Estimates from a network trained on simulations for real and hypothetical materials (not simulated directly):

SnGaIn$_{14}$ (space group #38) / ML-r²SCAN / states at Fermi level 0.427 per eV per atom
Ta$_3$P$_6$TeO$_{24}$ (space group #146) / ML-r²SCAN / hole mass (along c) 8.2 m_e
Ba6Sb3H2Br (space group C2) / ML-r²SCAN with spin–orbit coupling / valence spin splitting coefficient α 0.1424 eV Å
non-crystalline NiIrSiP (atomic ratio Ni:Ir:Si:P = 59:24:8:9) / ML-r²SCAN (remark: a learned potential made the glass) / mean coordination 11.8